monolayer MoSSe (Se side down) on Hf(0001) by ML-r2SCAN+rVV10 -> work of separation without relaxation 2.12 J/m^2
Au(110)/ML ZrSe2 by ML-r2SCAN+rVV10 -> work of separation without relaxation 0.82 J/m^2
NbS2/ML SnS by ML-r2SCAN+rVV10 -> work of separation without relaxation 0.49 J/m^2
AuAl2(111)/ML WSi2N4 by ML-r2SCAN+rVV10 -> work of separation without relaxation 0.30 J/m^2
Td-WTe2/ML MoSi2N4 by ML-r2SCAN+rVV10 -> work of separation without relaxation 0.26 J/m^2
Cd(10-10)/ML PtTe2 by ML-r2SCAN+rVV10 -> work of separation without relaxation 0.52 J/m^2
Zr(0001)/ML WSSe (S side down) by ML-r2SCAN+rVV10 -> work of separation without relaxation 2.68 J/m^2
monolayer h-BN on Ta(100) by ML-r2SCAN+rVV10 -> work of separation without relaxation 1.11 J/m^2
AuIn2(111)/ML BiOCl by ML-r2SCAN+rVV10 -> work of separation without relaxation 0.27 J/m^2
Rh(111)/ML WSe2 by ML-r2SCAN+rVV10 -> work of separation without relaxation 1.26 J/m^2
monolayer MoS2 on PtTe by ML-r2SCAN+rVV10 -> work of separation without relaxation 0.33 J/m^2
Nb2CS2/ML MoTe2 by ML-r2SCAN+rVV10 -> work of separation without relaxation 0.36 J/m^2
CuZn(110)/ML ZrSe2 by ML-r2SCAN+rVV10 -> work of separation without relaxation 0.69 J/m^2
HfTe2/ML SnSe2 by ML-r2SCAN+rVV10 -> work of separation without relaxation 0.22 J/m^2
Pd(100)/ML arsenene by ML-r2SCAN+rVV10 -> work of separation without relaxation 2.19 J/m^2
AuAl2(111)/ML MoS2 by ML-r2SCAN+rVV10 -> work of separation without relaxation 0.72 J/m^2
Zn(0001)/ML ZrNCl by ML-r2SCAN+rVV10 -> work of separation without relaxation 0.31 J/m^2
HfSiS/ML phosphorene by ML-r2SCAN+rVV10 -> work of separation without relaxation 0.31 J/m^2
Ta(110)/ML SnS by ML-r2SCAN+rVV10 -> work of separation without relaxation 4.64 J/m^2
monolayer BiOBr on Pd(111) by ML-r2SCAN+rVV10 -> work of separation without relaxation 0.65 J/m^2
Sb(0001)/ML ZrS2 by ML-r2SCAN+rVV10 -> work of separation without relaxation 0.28 J/m^2
Ir(110)/ML HfSe2 by ML-r2SCAN+rVV10 -> work of separation without relaxation 1.63 J/m^2
monolayer Sb2Te3 on Pd(110) by ML-r2SCAN+rVV10 -> work of separation without relaxation 2.59 J/m^2
NbC(100)/ML PtS2 by ML-r2SCAN+rVV10 -> work of separation without relaxation 1.12 J/m^2
Sn(100)/ML arsenene by ML-r2SCAN+rVV10 -> work of separation without relaxation 0.40 J/m^2
monolayer α-In2Se3 (octahedral In down) on IrO2(110) by ML-r2SCAN+rVV10 -> work of separation without relaxation 0.96 J/m^2
As(01-12)/ML PtTe2 by ML-r2SCAN+rVV10 -> work of separation without relaxation 0.38 J/m^2
monolayer Bi2Se3 on VS2 by ML-r2SCAN+rVV10 -> work of separation without relaxation 0.27 J/m^2
graphite/ML GaSe by ML-r2SCAN+rVV10 -> work of separation without relaxation 0.28 J/m^2
IrO2(110)/ML h-BN by ML-r2SCAN+rVV10 -> work of separation without relaxation 0.70 J/m^2
Ir(111)/ML BiOCl by ML-r2SCAN+rVV10 -> work of separation without relaxation 0.43 J/m^2
Rh(111)/ML phosphorene by ML-r2SCAN+rVV10 -> work of separation without relaxation 3.84 J/m^2